| crystal | space group | case | theory | remark | result |
|---|---|---|---|---|---|
| cubic Cr$_3$IrN | Pm$\bar{3}$m, cubic | - | ML-r²SCAN | - | formation energy -0.37 eV/atom |
| monolayer α-In2Se3 (tetrahedral In down) on Ru(10-10) | - | - | ML-r2SCAN+rVV10 | - | unrelaxed work of separation 4.29 J/m² |
| CaSc7Si8Te24 | R3 | - | ML-r2SCAN+rVV10 | - | bulk modulus 24.7 GPa |
| orthorhombic Ti$_3$Pd$_5$ | Pmmn, orthorhombic | - | ML-r²SCAN | - | bulk modulus 175 GPa |
| crystalline Pb3Nb on amorphous ZrO2 | - | - | ML-r²SCAN | a learned potential made the glass | unrelaxed work of separation 0.74 J/m² |
| Ge$_2$Ga$_2$S$_5$ homobilayer | - | - | ML-r2SCAN+rVV10 | this method failed a lab check | work of separation 0.288 J/m² |
| monoclinic Y$_6$GeSe$_4$ | C2/m, monoclinic | - | ML-r²SCAN | - | shear modulus 40.3 GPa |
| orthorhombic Ba$_2$GeO$_4$ | Pbam, orthorhombic | - | ML-HSE06 | - | estimated band gap 3.57 eV |
| non-crystalline HfYSiO$_x$N$_y$ (Hf:Y:Si = 70:24:6, O:N = 50:50) | - | - | ML-r2SCAN with HSE06's shift | a learned potential made the glass; this method failed a lab check | estimated Tauc gap 3.32 eV |
| monoclinic SnMn$_2$F$_{12}$ | C2, monoclinic | - | ML-r2SCAN and r2SCAN+rVV10 | - | static dielectric constant 5.80 |
| monoclinic B$_4$H$_{14}$CdCl$_4$N$_2$ | P2$_1$/c, monoclinic | (001) facet, from the bulk band edges | ML-HSE06 | - | ionization energy 8.19 eV |
| non-crystalline La$_{0.53}$Zr$_{0.47}$O$_{1.735}$ | - | - | ML-r2SCAN+rVV10 | a learned potential made the glass | density 5.89 g/cm³ |
| monoclinic Li$_2$CrZrSe$_4$ | P2/m, monoclinic | - | ML-r²SCAN | - | estimated band gap 0.00 eV |
| tetragonal Hf$_2$Sc$_3$V$_{20}$Sn$_{25}$Pt$_{25}$ | P4/nmm, tetragonal | - | ML-r²SCAN | - | bulk modulus 139 GPa |
| monoclinic Fr$_3$Rb$_6$O$_2$F$_5$ | P2$_1$/m, monoclinic | - | ML-r²SCAN | - | mean electron effective mass 0.43 m_e |
| monoclinic ordered Hg$_{0.5}$Cd$_{0.5}$SiAs$_2$ | Pc, monoclinic | - | ML-HSEsol | - | formation energy -0.11 eV/atom |
| Zr4TiPtN3 | P4/mmm | - | ML-r²SCAN | - | formation energy -1.55 eV/atom |
| P42/mnm GeO2(110) on P-43m Cu3NbSe4(110) | - | - | ML-r2SCAN+rVV10 | this method failed a lab check | work of separation 0.66 J/m² |
| tetragonal ZrTi$_2$Ga$_5$ | P4/mbm, tetragonal | - | ML-r2SCAN+rVV10 | - | bulk modulus 122 GPa |
| junction between Ga$_{0.0625}$In$_{0.9375}$As and Hg$_{0.5}$Mg$_{0.5}$S$_{0.625}$Te$_{0.375}$, pseudomorphic on InP(001) | - | - | ML-HSE06 with spin–orbit coupling | this method failed a lab check | electron barrier from the first layer into the second 0.30 eV |
| orthorhombic Mg$_{24}$ZnPt$_6$Au$_2$ | Immm, orthorhombic | (001) facet | ML-r²SCAN | - | work function 3.51 eV |
| SiSbSe | P-1 | - | ML-r2SCAN+rVV10 | - | mean lattice thermal conductivity with one isotope of each element at 300 K by the Boltzmann equation in r2SCAN 4.5 W/(m K) |
| Pm-3m ZrRh3(111) on I-42d CuInS2(110) | - | - | ML-r2SCAN+rVV10 | this method failed a lab check | work of separation 2.42 J/m² |
| non-crystalline SiAlTaYO$_x$N$_y$ (Si:Al:Ta:Y = 41:30:19:10, O:N = 80:20) | - | - | ML-r²SCAN | a learned potential made the glass | formation energy -2.64 eV/atom |
| monoclinic Y$_3$NiPt$_2$ | P2$_1$/m, monoclinic | - | ML-r²SCAN | - | shear modulus 28.8 GPa |
| junction between In$_{0.0625}$Ga$_{0.9375}$As$_{0.5}$P$_{0.5}$ and AlAs, pseudomorphic on GaAs(001) | - | - | ML-HSE06 with spin–orbit coupling | this method failed a lab check | hole barrier from the first layer into the second 0.42 eV |
| orthorhombic Sr$_3$SnAs$_4$ | Pnma, orthorhombic | neutral As monovacancy, As-rich | ML-r²SCAN | - | formation energy 1.37 eV |
| Ca2Mg3B10C10 | P1 | at 300 K | ML-r²SCAN | - | isotopically pure lattice thermal conductivity 26.1 W/(m K) |
| cubic AlP(100)/tetragonal Sm$_2$O$_2$Te(102) stack | - | - | ML-r2SCAN+rVV10 with HSE06 band edges | 4f levels left out | valence offset (film less substrate) -0.14 eV |
| orthorhombic ordered Cd$_{0.2}$Zn$_{0.8}$Te$_{0.8}$S$_{0.2}$ | Imm2, orthorhombic | Cd-site Li | ML-HSE06 | further charges may be stable | transition level above valence band (0/-1) 0.03 eV |
| V8Ga4CN3 | P-3m1 | - | ML-r²SCAN | - | estimated band gap 0.00 eV |
| cubic Rb$_3$BiO$_3$ | P2$_1$3, cubic | - | ML-r2SCAN+rVV10 | - | estimated band gap 3.54 eV |